{"formula": "Co8 Ge3 O4 Sb1", "sg": "R-3m", "xc": "ML-r2SCAN meta-GGA", "elastic constant C13 [GPa]": 88}